Estimates for ideal, clean interfaces

La₂BiO₂(101) (I4/mmm)/Sr₂SnS₄(100) (Ama2) stack
functional: ML-predicted r2SCAN+rVV10
remark: this method failed a lab check: work of separation
ideal work of separation (W_sep): 0.88 J m-2

CuAu(110) (P4/mmm)/IrSi(011) (Pnma) stack
functional: ML-predicted r2SCAN+rVV10
ideal work of separation (W_sep): 2.72 J m-2

Nb₅Te₄(110) (I4/m)/SrHg(100) (Pm3̄m) stack
functional: ML-predicted r2SCAN+rVV10
ideal work of separation (W_sep): 1.16 J m-2

YH₂(110) (Fm3̄m)/LaRu₂(110) (Fd3̄m) stack
functional: ML-predicted r2SCAN+rVV10
ideal work of separation (W_sep): 2.57 J m-2

SrGa₄(101) (I4/mmm)/Zr₃O(101̄1) (R3̄c) stack
functional: ML-predicted r2SCAN+rVV10
ideal work of separation (W_sep): 2.95 J m-2

ZrH₂(101) (I4/mmm)/LaVO₄(001) (P2₁/c) stack
functional: ML-predicted r2SCAN+rVV10
remark: this method failed a lab check: work of separation
ideal work of separation (W_sep): 1.04 J m-2

CuZn(110)–TiSi(001) interface
functional: ML-predicted r2SCAN+rVV10
remark: this method has passed no lab check, and failed one on pairs that react
separation work: 2.74 J m-2

Pm-3m TmAu(100) on Pm-3m BaZrO3(110)
functional: ML-predicted r2SCAN+rVV10
remark: this method failed a lab check: work of separation
ideal work of separation (W_sep): 1.87 J m-2